To the reader: each result here is what a machine-learned model estimates the named functional would give, not a calculation or measurement. Some random noise has been added.

[ML-estimated r2SCAN] The energy of segregation (dopant at the optimal interface site minus dopant in the semiconductor) for a single Ni interstitial at the junction of Lu3Si5 and Si(111) (remark: an idealized interface) is -1.7 eV.
ML-estimated HSE06 puts the interstitial trapping energy for the Fe interstitial added to a vacancy whose nearest neighbours include four B in Si (remark: all defects neutral) at 1.8 eV.
Here the interfacial dopant segregation energy for an interstitial Cr atom at the interface of YB2 (relaxed from COD 1510853) on Ge(001) (remark: an idealized interface) is given by ML-estimated r2SCAN as -2.09 eV.
ML-estimated HSE06 predicts the defect-pair binding energy (all species neutral, positive for attraction) for Ni on the W sublattice next to C at an interstitial site in bulk 2H-WS2 to be about 2.07 eV.
The ML-estimated HSE06 prediction for the pair dissociation energy (energy needed to split the neutral pair into isolated neutral defects) of H occupying one O site and the Se-on-O substitution side by side in rock-salt MgO is about 0.31 eV.
Entry for an interface between Ti3Cu4 and Si(001) containing C on the Si sublattice (remark: an idealized interface): ML-estimated r2SCAN segregation energy (negative when the best interface site is more stable than a site inside the semiconductor) = -1.8 eV.
When the nearest-neighbour pair of a substitutional Si atom and Ga on a host lattice site in Ge (Fd-3m) is treated with ML-estimated HSE06, the neutral binding energy (referenced to the two isolated neutral defects, positive if pairing is favoured) is 0.45 eV.
For the first-neighbour pair formed by Ti substituting for Sc and the Sc monovacancy in bixbyite Sc2O3, the binding energy (drop in energy from two distant neutral defects to one neutral pair) at the ML-estimated HSE06 level of theory is 3.8 eV.
Entry for the H adatom next to a single Li adatom in monolayer WS2: ML-estimated HSE06 binding energy (separated minus paired, all defects neutral) = 1.2 eV.
For Ta on Si(110) with the Zr interstitial at the interface (remark: an idealized interface), we find the ML-estimated r2SCAN interfacial segregation energy to be -2.2 eV.
We report the ML-estimated r2SCAN interface segregation energy (lowest-energy interface site minus semiconductor bulk site) for the Ga-on-Si substitution where W meets Si(110) (remark: an idealized interface) as about -0.4 eV.
If you need the segregation energy (best interface site versus semiconductor bulk, negative values favour pile-up) for substitutional Ge at the interface of Si(001) with an overlayer of NiGa (CsCl type) (remark: an idealized interface), ML-estimated r2SCAN gives about 0.4 eV.
The work of separation (relaxed, with the impurity staying on whichever surface gives the lower energy) for the interface between Ag(001) and In2O3(0001) (corundum structure) containing 13.4 atoms of P per square nanometre (remark: this method failed a lab check: a work of adhesion's change between two substrates), according to ML-estimated r2SCAN+rVV10, is 1.1 J/m2.
According to ML-estimated HSE06, the total vacancy-dopant binding energy for the dopant-decorated vacancy TeMgV in germanium (remark: all defects neutral) equals 4.3 eV.
